# Estimates from a network trained on simulations for possibly hypothetical materials

With ML-r²SCAN+U+rVV10 shifted to the HSE06 gap, we obtain for AgBr$_6$Cl$_2$CuFe$_2$ [P2$_1$] an α at 589 nm (direct transitions only) of 2.6 per μm.
Calculations on AsCa$_3$NaO$_6$ [R$\bar{3}$c] with ML-r²SCAN shifted to the HSE06 gap yield an α at 589 nm (direct transitions only) of 0.0 per μm.
With ML-r²SCAN shifted to the HSE06 gap, we obtain for H$_4$N$_7$ORe$_3$W [Pm] an α at 589 nm (direct transitions only) of 2.2 per μm.
With ML-r²SCAN+rVV10 shifted to the HSE06 gap, we obtain for Br$_9$Fr$_3$Sb$_2$ [P$\bar{3}$m1] an α at 589 nm (direct transitions only) of 0.0 per μm.